Estimated by a model fitted to DFT

According to surrogate HSE06, barium at a hafnium site next to an extra, interstitial oxygen atom in monoclinic HfO2 has a binding energy of the complex formed via Ba_Hf(0) + O_i(0) → Ba_Hf–O_i(0) of 1.6 eV.